| compound | method | grain boundary segregation free energy [eV] |
|---|---|---|
| Au host with Ga solute at T = 400 K | ML-r²SCAN | -0.29 |
| Co host with Li solute at T = 550 K | ML-r²SCAN | -0.24 |
| Ni host with C solute at T = 500 K | ML-r²SCAN | -0.82 |
| Mo host with Mn solute at T = 600 K | ML-r²SCAN | -0.39 |
| Mo host with B solute at T = 650 K | ML-r²SCAN | -2.94 |
| Pt host with Ba solute at T = 450 K | ML-r²SCAN | -2.00 |
| Ru host with La solute at T = 550 K | ML-r²SCAN | -1.62 |
| Pt host with Zr solute at T = 900 K | ML-r²SCAN | -0.14 |
| Co host with Rh solute at T = 750 K | ML-r²SCAN | -0.22 |
| Ti host with Ru solute at T = 850 K | ML-r²SCAN | -0.53 |
| Ca in Cu at 600 K | ML-r²SCAN | -1.37 |
| Fe in Ag at 900 K | ML-r²SCAN | -0.10 |
| Pd host with K solute at T = 500 K | ML-r²SCAN | -0.99 |
| Au host with Pt solute at T = 500 K | ML-r²SCAN | -0.06 |
| Sb in Ni at 900 K | ML-r²SCAN | -0.72 |
| Ru host with Co solute at T = 750 K | ML-r²SCAN | -0.33 |